A fitted model's guesses for real and hypothetical materials.

Crystal; Space group; Functional; Remark; Result
crystalline W3Y on top of a-ZrO2; -; ML-DFT (r2SCAN); a learned potential made the glass; rigid work of separation 4.11 J/m2
K3MnO5; P-1; ML-r²SCAN0; without LO-TO splitting; top zone-centre optical mode 944 cm^-1